Predictions of a model fitted to DFT (not simulated directly)

Calculations on amorphous Mg66Si24Sc6Ti4 oxide with ML-r²SCAN (remark: a learned potential made the glass) yield a formation energy of -2.97 eV per atom.
With ML-r²SCAN, we obtain for Sm2MgSnO6(10-1) (P2_1/c) (remark: 4f levels left out) a VBM depth below vacuum of 6.14 eV.
Calculations on NaTl4Np3O12 (Im-3m) with ML-r²SCAN yield a bulk modulus K of 98 GPa.
Calculations on largely disordered LuTi in contact with amorphous Al2O3 with ML-r²SCAN (remark: a learned potential made the glass; this method failed a lab check) yield an effective gate work function φ_m,eff of 3.29 eV.
With ML-r²SCAN, we obtain for the (103) surface of Ni3Po3Ge3Se2O5 (I-42d) a WF of 4.88 eV.
Calculations on Rh2Se3 (P-31c) with ML-r²SCAN yield a shear modulus μ of 54 GPa.
Calculations on the In0.5625Al0.3125Ga0.125As/Ga0.3125Al0.6875P heterojunction grown on GaAs(001) with ML-HSE06 + spin-orbit coupling (remark: this method failed a lab check) yield a valence band step from Al0.6875Ga0.3125P to In0.5625Al0.3125Ga0.125As of 0.73 eV.
Calculations on the AlGaN2 (0001)–Ta2Co interface with ML-r²SCAN yield an interfacial energy of 1.03 J/m².
Calculations on Na3Bi (Fm-3m) with ML-r2SCAN+rVV10, quasi-harmonic to first order yield a direction-averaged linear expansion coefficient α_L(300 K) computed with the r2SCAN functional of 40.9 10⁻⁶/K.
With ML-r²SCAN, we obtain for V_O^0 in NiZnO2 (R-3m) (O-rich) a formation energy of 4.38 eV.
With ML-r²SCAN, we obtain for Mn2Fe2NiSbGa2 (P4/mmm) an unscreened plasma frequency of 4.00 eV.
With ML-HSE06, we obtain for AgLi2AsS4(110) (I-42m) (from the bulk band edges) a VBM depth below vacuum of 6.68 eV.
Calculations on cubic double perovskite Ba2YbTaO6 with ML-r2SCAN+rVV10, without spin-orbit coupling, over all directions yield an electron effective mass m* of 14.5 mₑ.
Calculations on amorphous Si48La33Sr19 oxide with ML-HSE06 (remark: a learned potential made the glass) yield an estimated bandgap with tail states of 5.59 eV.
With ML-HSE06, we obtain for Ti20H18Br4Hg2I2N2O2 (P-1) an estimated band gap E_g of 0.00 eV.
With ML-r²SCAN, we obtain for Sc5Si3 on 4H-SiC(000-1) an interfacial energy of 1.56 J/m².